Estimated by a model fitted to DFT

At the ML-r2SCAN+rVV10 level, a P3̄m1 TiSe₂ (0001)/C2/m In₂Si₂O₇ (110) junction (remark: this method failed a lab check: work of separation) shows a work of separation of 0.3 J/m². At the ML-r2SCAN+rVV10 level, a Pm3̄m LaCd (111)/R3̄m HgIn (011̄2) junction shows a work of separation of 2 J/m². According to ML-r2SCAN+rVV10, Pm-3m LaZn(100) on Cmcm NiB(111) has a work of separation of 2.9 J/m². At the ML-r2SCAN+rVV10 level, a R3̄m KNdTe₂ (101̄4)/P4/nmm SrHBr (001) junction shows a work of separation of 0.3 J/m².